We used a machine-learned model to estimate what the named method would give for every value below; these are not calculations or measurements. Some random noise has been added.

The ML-r2SCAN+rVV10 prediction for the relaxed separation energy per unit area of the W(110)/δ-MoN-type MoN(10-11) stack with a sheet density of 7.0e14 C atoms per cm² between the layers (remark: this method has passed no lab check, and failed one on pairs that react) is 3.5 J/m2.
The ML-HSE06 functional places the binding energy (energy released when two neutral defects form a neutral pair) for a pair of adjacent defects in bulk 2H-WS2 comprising a single Br atom replacing S and an extra vanadium atom between lattice sites at about 0.47 eV.
For a system consisting of the Nb(110)/Zr-ended CaZrO3(010) (orthorhombic perovskite structure) interface after the addition of N at a dose of 5.5e14 cm^-2 (remark: not checked against measurements), the ML-r2SCAN relaxed adhesion energy (work per area to split the interface, minimized over which surface keeps the impurity) is 1.42 J/m2.
The ML-r2SCAN+rVV10 result for the relaxed work of separation of Cu(111)/MoO2(100) (tugarinovite structure) with B at a coverage of 0.60 ML between film and substrate (remark: this method has passed no lab check, and failed one on pairs that react) is about 2.4 J/m².
For a substitutional Sr atom and the H interstitial in adjacent positions in the silicon lattice, the neutral complex binding energy at the ML-HSE06 level of theory is 2.4 eV.
Based on ML-HSE06, the binding energy (neutral pair relative to its separate neutral parts, positive if bound) for the As-on-Si substitution and a single vanadium interstitial on neighbouring sites in silicon is estimated at 0.3 eV.
Our ML-r2SCAN estimate of the work of separation for the NiAl(110)-on-N-ended TaN(11-21) (ε-TaN structure) interface carrying an amount of Si equivalent to 0.17 ML (remark: not checked against measurements) is 1.9 J/m².
Q: What is the ML-r2SCAN relaxed separation energy per unit area for MgSiN2(100) (β-NaFeO2 structure) coated with Fe(110), with 3.1 atoms of N per square nanometre at the boundary (remark: not checked against measurements)? A: 2.5 J/m².
In the case of C on a host lattice site at the interface of Hf3Ge2 on Ge(110) (remark: an idealized interface), the best-site segregation energy from ML-r2SCAN is about -2.0 eV.
The ML-r2SCAN data give the impurity-modified work of separation for the Ta(110)/Ti5Si3(10-10) (Mn5Si3 structure) junction incorporating S at an areal density of 13.2 nm^-2 (remark: not checked against measurements) as about 2.3 J/m2.
Modelling Cu(001) on aluminium diboride-type MgB2(10-11) with S impurities at 9.9e14 cm⁻² between them (remark: not checked against measurements) with ML-r2SCAN, one finds that the relaxed separation work (lower of the values for leaving the impurity on the film or on the substrate) is 1.37 J/m2.
As for a single O interstitial where Ir2Si meets SiGe(001) (remark: an idealized interface), the segregation energy (negative when the best interface site is more stable than a site inside the semiconductor) with ML-r2SCAN comes out at about -1.14 eV.
The ML-HSE06 result for the neutral binding energy (referenced to the two isolated neutral defects, positive if pairing is favoured) of a complex of substitutional Ge on the Ga site and Fe at an interstitial site at nearest-neighbour separation in In0.5Ga0.5As, with In and Ga in alternate (001) planes (the real alloy is mostly random) is about 0.3 eV.
Note that the ML-HSE06 binding energy (drop in energy from two distant neutral defects to one neutral pair) for the N_O substitutional defect with a single Fe atom replacing Ge as its nearest neighbour in quartz-type GeO2 is 2.2 eV.
The predicted interfacial dopant segregation energy for one Ru atom in an interstitial position at the boundary between Ge(111) and a film of Ni3Si (Cu3Au type) (remark: an idealized interface), using ML-r2SCAN, is -2.7 eV.
Modelling a single P atom replacing Ge and interstitial Ni on neighbouring sites in germanium with ML-HSE06, one finds that the pair stabilization energy (energy saved by combining two neutral defects into a neutral complex) is about 0.9 eV.
Evaluating the relaxed interfacial work of separation for Zn(0001) on LaScO3(100) (orthorhombic perovskite structure) with 10.9 atoms/nm² of H trapped beneath the film (remark: not checked against measurements) with ML-r2SCAN gives 0.5 J/m2.
Evaluating the defect binding energy (pair and separate parts all uncharged, positive means bound) for Bi occupying one Ge site in the first coordination shell of Al at an interstitial site in Ge (Fd-3m) with ML-HSE06 gives 0.6 eV.
